ML estimates for real and hypothetical materials (not calculations).

With ML-r²SCAN+rVV10, we obtain for BaLaSe₂ (P6₃/mmc, #194) an estimated band-gap energy of 0.00 eV.

With ML-r²SCAN with HSE06 band edges, we obtain for Ca2N on 4H-SiC(0001) (remark: this method failed a lab check) an n-type Schottky barrier height of 1.36 eV.

Calculations on the (100) Sr₃CaCu₈O₁₂ surface (Pmn2₁, #31) (from the bulk band edges) with ML-r²SCAN yield an ionization potential of 4.08 eV.

With ML-r²SCAN, we obtain for amorphous 88.9HfO₂-7.2Ta₂O₅-3.9La₂O₃ (mol%) (remark: a learned potential made the glass) a low-frequency dielectric constant of 19.8.

Calculations on Y2Mg3NbCu2Ni6 (R-3m) with ML-r²SCAN yield a room-temperature resistivity of 36.7 μΩ·cm.

With ML-r²SCAN+rVV10, we obtain for AgHgCl₃ (C2/m, #12) an effective hole mass of 2.75 m0.

With ML-r²SCAN, we obtain for the (01-12) surface of Sc2SnC (R-3m) a work function of 3.48 eV.

Calculations on V₂O₂BrCl (Pmm2, #25) with ML-r²SCAN+U yield an estimated band-gap energy of 1.17 eV.